- BaSb10Mg (No. 47): ML-DFT (r2SCAN) interband part of Im ε(ω) at a photon energy of 3 eV 14.2
- Ca3ScIn3Zr2 (No. 189): ML-DFT (r2SCAN) interband part of Im ε(ω) at a photon energy of 3 eV 10.3
- Y2Zn3Ge4 (No. 64): ML-DFT (r2SCAN) interband part of Im ε(ω) at a photon energy of 3 eV 19.6
- Ba2LiInAg (No. 132): ML-DFT (r2SCAN) interband part of Im ε(ω) at a photon energy of 3 eV 5.87
- Sc2ZrZn (P4mm): ML-DFT (r2SCAN) interband part of Im ε(ω) at a photon energy of 3 eV 11.7
- HfBCO (No. 160): ML-DFT (r2SCAN) interband part of Im ε(ω) at a photon energy of 3 eV 4.22
- NdRuSb (No. 62): ML-DFT (r2SCAN) interband part of Im ε(ω) at a photon energy of 3 eV 12.7
- Mg5B4Ir3Pt4Rh2 (Cm): ML-DFT (r2SCAN) interband part of Im ε(ω) at a photon energy of 3 eV 12.5
- LaRhIn5 (No. 123): ML-DFT (r2SCAN) interband part of Im ε(ω) at a photon energy of 3 eV 12.1
- Sc3ZnCr3Cu2Ni17 (No. 36): ML-DFT (r2SCAN) interband part of Im ε(ω) at a photon energy of 3 eV 15.2
- RhScAs (No. 216): ML-DFT (r2SCAN) interband part of Im ε(ω) at a photon energy of 3 eV 13.7
- Sc2PtCu3 (No. 69): ML-DFT (r2SCAN) interband part of Im ε(ω) at a photon energy of 3 eV 12.9
- Ca5Pr6Ni7Sn8 (No. 139): ML-DFT (r2SCAN) interband part of Im ε(ω) at a photon energy of 3 eV 10.6
- Ti3AuRh4 (No. 47): ML-DFT (r2SCAN) interband part of Im ε(ω) at a photon energy of 3 eV 28.6
- ScHf4Ni2 (No. 65): ML-DFT (r2SCAN) interband part of Im ε(ω) at a photon energy of 3 eV 13.4
- Hf2Pt3CuB4 (No. 115): ML-DFT (r2SCAN) interband part of Im ε(ω) at a photon energy of 3 eV 13.1